formula	theory	interface energy [J/m²]
film of Ti2AlC on AlGaAs2(110)	ML-DFT (r2SCAN)	0.25